Machine-learning estimates for materials that may not exist

tetragonal Fe2AlZn3 (space group P4mm, no. 99) was studied in ML-r2SCAN, where its interband contribution to ε_2 at 0.75 eV equals 32.7. Ti3Co9SeN4O3 (space group Pm-3m) was studied in ML-r2SCAN, where its interband contribution to ε_2 at 0.75 eV equals 24.7. hexagonal Ca2LaAs6 (space group P6/mmm, no. 191) was studied in ML-r2SCAN, where its interband contribution to ε_2 at 0.75 eV equals 22.1. Within ML-r2SCAN, La2Ir (space group Cmcm) is found to have an interband contribution to ε_2 at 0.75 eV of 38.8. Within ML-r2SCAN, orthorhombic Zr2Ni3Si5 (space group Cmc21, no. 36) is found to have an interband contribution to ε_2 at 0.75 eV of 45.4. rhombohedral NaTiS2 (space group R3m, no. 160) was studied in ML-r2SCAN, where its interband contribution to ε_2 at 0.75 eV equals 4.39. tetragonal Eu2Cu6P5 (space group I4/mmm, no. 139) was studied in ML-r2SCAN, where its interband contribution to ε_2 at 0.75 eV equals 20.5. Within ML-r2SCAN, rhombohedral Pd3Te2 (space group R32, no. 155) is found to have an interband contribution to ε_2 at 0.75 eV of 49.6. Within ML-r2SCAN, NaCuSe2 (space group R-3m) is found to have an interband contribution to ε_2 at 0.75 eV of 11.0. Within ML-r2SCAN, orthorhombic Ba3Cu9Au2 (space group Immm, no. 71) is found to have an interband contribution to ε_2 at 0.75 eV of 43.0. cubic ZrCuAgIn (space group F-43m, no. 216) was studied in ML-r2SCAN, where its interband contribution to ε_2 at 0.75 eV equals 5.4. La3Zn2Ga (space group Cmmm) was studied in ML-r2SCAN, where its interband contribution to ε_2 at 0.75 eV equals 31.6. orthorhombic Sc3Mg2W (space group Cmmm, no. 65) was studied in ML-r2SCAN, where its interband contribution to ε_2 at 0.75 eV equals 43.1. tetragonal Mg5Cu4Ga (space group P4/mmm, no. 123) was studied in ML-r2SCAN, where its interband contribution to ε_2 at 0.75 eV equals 47.2. Within ML-r2SCAN+rVV10, rhombohedral BaPdBr5 (space group R3m, no. 160) is found to have an interband contribution to ε_2 at 0.75 eV of 1.54. orthorhombic Hf2Sn3Bi (space group Pmm2, no. 25) was studied in ML-r2SCAN, where its interband contribution to ε_2 at 0.75 eV equals 39.1. rhombohedral Y8BO4S3 (space group R-3m, no. 166) was studied in ML-r2SCAN+rVV10, where its interband contribution to ε_2 at 0.75 eV equals 27.1. orthorhombic Fe6NbW5 (space group Cmmm, no. 65) was studied in ML-r2SCAN, where its interband contribution to ε_2 at 0.75 eV equals 65. monoclinic MoCrGe4 (space group C2/m, no. 12) was studied in ML-r2SCAN, where its interband contribution to ε_2 at 0.75 eV equals 13.9. Within ML-r2SCAN, monoclinic Fe6Co5NiPt5 (space group C2/m, no. 12) is found to have an interband contribution to ε_2 at 0.75 eV of 41.1. monoclinic Ti7Zn2Al3 (space group P2/m, no. 10) was studied in ML-r2SCAN, where its interband contribution to ε_2 at 0.75 eV equals 46.0. tetragonal Fe3AuGa4 (space group I4/mmm, no. 139) was studied in ML-r2SCAN, where its interband contribution to ε_2 at 0.75 eV equals 41.3. tetragonal LaAgAs2 (space group P4/nmm, no. 129) was studied in ML-r2SCAN+rVV10, where its interband contribution to ε_2 at 0.75 eV equals 12.4. tetragonal Zn2RhBi (space group P4/mmm, no. 123) was studied in ML-r2SCAN, where its interband contribution to ε_2 at 0.75 eV equals 34.4. orthorhombic Cu6Au5In (space group Cmmm, no. 65) was studied in ML-r2SCAN, where its interband contribution to ε_2 at 0.75 eV equals 28.6. Within ML-r2SCAN, monoclinic Au3PtSi4 (space group P21/m, no. 11) is found to have an interband contribution to ε_2 at 0.75 eV of 25.8. rhombohedral Pd6NiGa8 (space group R-3, no. 148) was studied in ML-r2SCAN, where its interband contribution to ε_2 at 0.75 eV equals 30.7. Y4Zn2GeSb17 (space group C2/m) was studied in ML-r2SCAN, where its interband contribution to ε_2 at 0.75 eV equals 52. Within ML-r2SCAN, hexagonal Sr2Ir7P6 (space group P-6, no. 174) is found to have an interband contribution to ε_2 at 0.75 eV of 21.3. orthorhombic NbNi6Mn5 (space group Cmmm, no. 65) was studied in ML-r2SCAN, where its interband contribution to ε_2 at 0.75 eV equals 40.0. Sr2Cu3 (space group Cmcm) was studied in ML-r2SCAN, where its interband contribution to ε_2 at 0.75 eV equals 34.1. orthorhombic ZnCu5Au6 (space group Immm, no. 71) was studied in ML-r2SCAN, where its interband contribution to ε_2 at 0.75 eV equals 12.5.